Surrogate-model predictions

Task: estimate the surrogate HSE06 result for the Sc_Ti–Ta_Sr complex in antiferrodistortive strontium titanate.
Answer: pairing energy ((Sc_Ti-Ta_Sr)^{0} formed from Sc_Ti^{1-} + Ta_Sr^{1+}, positive means attraction) 0.09 eV

Q: What does ML-HSE06 give for the Li_Hf–Li_i complex in monoclinic hafnium oxide (space group P21/c)?
A: The pairing energy ((Li_Hf-Li_i)^{0} formed from Li_Hf^{1-} + Li_i^{1+}, positive means attraction) is 1.24 eV.

Task: estimate the ML-predicted HSE06 result for the N_O–O_i complex in alpha-quartz silica (space group P3221) (remark: shallow levels aren't counted).
Answer: acceptor level (0/1−) below E_c 4 eV

Q: What does ML-HSE06 give for the La_Zr–K_i complex in monoclinic zirconia (space group P21/c) (remark: shallow levels aren't counted)?
A: The donor level (1+/0) above E_v is 0.6 eV.